ML-r²SCAN on a learned potential's paths gives Ni migration by the vacancy mechanism in Ni9CuSb2 in P4/mmm (path: the easiest) a diffusion barrier of 1.1 eV. ML-r²SCAN on a learned potential's paths gives strontium vacancy diffusion in Sr16Ge17N34 in F-43m (path: the easiest) a diffusion barrier of 1.8 eV. ML-r²SCAN on a learned potential's paths gives migration of the vanadium interstitial in V2CrCo in P4/mmm (path: the easiest) a diffusion barrier of 0.3 eV. ML-HSE06 on a learned potential's paths gives migration of the scandium interstitial in Bi2ScGaO6 in P21/c (ion charge: 2, path: the easiest) a diffusion barrier of 1.4 eV. ML-r²SCAN on a learned potential's paths predicts that Co migration by the interstitial mechanism in Y2MgCo2 in P4/mbm (path: the easiest) has a diffusion barrier of 0.6 eV. ML-r²SCAN on a learned potential's paths gives nitrogen vacancy diffusion in Be3N2 in Pmma (ion charge: 2, path: the easiest) a diffusion barrier of 2.7 eV. ML-r²SCAN+rVV10 on a learned potential's paths predicts that oxygen vacancy diffusion in O in P63/mmc (path: the easiest) has a diffusion barrier of 0.6 eV. ML-HSE06 on a learned potential's paths predicts that Te migration by the interstitial mechanism in InScTe3 in Fmmm (path: the easiest) has a diffusion barrier of 0.4 eV. ML-HSE06 on a learned potential's paths gives gallium vacancy diffusion in Ga2S3 in P21/c (ion charge: 3, path: the easiest) a diffusion barrier of 0.9 eV. ML-r²SCAN on a learned potential's paths gives migration of the titanium interstitial in ScTi5Al3 in P63/mcm (path: the easiest) a diffusion barrier of 0.3 eV. ML-r²SCAN+rVV10 on a learned potential's paths predicts that barium vacancy diffusion in Ba2N in R-3m (path: the easiest) has a diffusion barrier of 0.6 eV. ML-r²SCAN on a learned potential's paths gives scandium vacancy diffusion in ScN in P63mc (ion charge: 3, path: the easiest) a diffusion barrier of 2.0 eV. ML-r²SCAN on a learned potential's paths predicts that cadmium vacancy diffusion in Ba3SrCd2Sb4 in C2/m (ion charge: 3, path: the easiest) has a diffusion barrier of 1.3 eV. ML-r²SCAN on a learned potential's paths gives Ca migration by the vacancy mechanism in CaZr2O5 in P-1 (charge: 2, path: the easiest) a diffusion barrier of 2.5 eV. ML-r²SCAN on a learned potential's paths predicts that Ba migration by the vacancy mechanism in Ba2Ti7O16 in R-3 (charge: 2, path: the easiest) has a diffusion barrier of 1.5 eV. ML-HSE06 on a learned potential's paths gives barium vacancy diffusion in Ba3SrZr4O12 in I4/mmm (ion charge: 2, path: the easiest) a diffusion barrier of 3.6 eV. ML-r²SCAN on a learned potential's paths gives ruthenium vacancy diffusion in MgRu7 in Fm-3m (path: the easiest) a diffusion barrier of 1.8 eV. ML-HSE06 on a learned potential's paths gives migration of the barium interstitial in Ba8Hf3Ta4O24 in Cmmm (ion charge: 3, path: the easiest) a diffusion barrier of 1.0 eV. ML-r²SCAN on a learned potential's paths predicts that magnesium vacancy diffusion in MgGeO3 in P21/c (ion charge: 2, path: the easiest) has a diffusion barrier of 1.5 eV. ML-r²SCAN on a learned potential's paths predicts that migration of the silicon interstitial in CoLaSi4 in P4/mmm (path: the easiest) has a diffusion barrier of 0.6 eV. ML-HSE06 on a learned potential's paths predicts that migration of the radium interstitial in Ra4Bi2O in I4/mmm (ion charge: 2, path: the easiest) has a diffusion barrier of 0.6 eV. ML-HSE06 on a learned potential's paths gives strontium vacancy diffusion in Sr3NI3 in C2/m (ion charge: 3, path: the easiest) a diffusion barrier of 0.9 eV. ML-r²SCAN on a learned potential's paths predicts that strontium vacancy diffusion in Sr3As2 in Cmcm (ion charge: 3, path: the easiest) has a diffusion barrier of 0.6 eV. ML-r²SCAN+U on a learned potential's paths predicts that cadmium vacancy diffusion in thortveitite-type Cd2V2O7 (ion charge: 2, path: the easiest) has a diffusion barrier of 1.0 eV. ML-r²SCAN on a learned potential's paths gives calcium vacancy diffusion in Ca3Sc2O5S in P4/mmm (ion charge: 2, path: the easiest) a diffusion barrier of 1.2 eV. ML-r²SCAN+rVV10 on a learned potential's paths predicts that cadmium vacancy diffusion in CdTe in F-43m (ion charge: 2, path: the easiest) has a diffusion barrier of 0.9 eV. ML-r²SCAN on a learned potential's paths gives O migration by the vacancy mechanism in KNaCrO4 in P3m1 (charge: -2, path: the easiest) a diffusion barrier of 0.5 eV. ML-r²SCAN on a learned potential's paths predicts that migration of the oxygen interstitial in Fe6O in P-31c (path: the easiest) has a diffusion barrier of 1.2 eV. ML-HSE06 on a learned potential's paths predicts that barium vacancy diffusion in Ba4SeS3 in P-1 (ion charge: 2, path: the easiest) has a diffusion barrier of 1.5 eV. ML-r²SCAN on a learned potential's paths predicts that Sn migration by the vacancy mechanism in Sn2Ni2P in C2/c (path: the easiest) has a diffusion barrier of 0.8 eV. ML-HSE06 on a learned potential's paths gives migration of the lanthanum interstitial in CaLaAgS3 in Cmcm (ion charge: 2, path: the easiest) a diffusion barrier of 1.3 eV. ML-HSE06 on a learned potential's paths predicts that Sr migration by the interstitial mechanism in Sr6ZrO8 in Fm-3m (charge: 2, path: the easiest) has a diffusion barrier of 2.9 eV.